Properties predicted by machine learning for real and hypothetical materials (not first-principles results)

ML-DFT-r2SCAN gives BaNi2In (space group R-3m, rhombohedral) a Poisson ratio (ν) of 0.327.

ML-DFT-r2SCAN gives Ho6Ga2Ni2Se5S15 (space group Pc) a speed of longitudinal sound waves of 4.22 km s⁻¹.

ML-DFT-r2SCAN predicts that CoZr5Ga4 (space group P4/mmm) has a smallest principal Drude plasma energy ħω_p of 1.85 eV.

ML-DFT-r2SCAN predicts that Ag2Si2Bi (space group P4/mbm) has a L* (CIELAB colour) of 86.2.

ML-r2SCAN+rVV10 predicts that Ba(110) on ZnGa2O4(001) (spinel structure) (remark: this method failed a lab check) has a W_ad (capped at 2γ_metal) of 0.87 J m-2.

ML-r2SCAN+rVV10 shifted to the HSE06 gap predicts that Sc2TeSe2 (space group Immm, orthorhombic) has a c-axis refractive index at 589 nm of 3.58.

ML-DFT-r2SCAN gives Ca3Pt7Ga2 (space group R-3m) an interband ε_2 at 3 eV of 9.8.

ML-DFT-r2SCAN predicts that V2TcN (space group R3m) has an interband ε_2 at 5 eV of 10.3.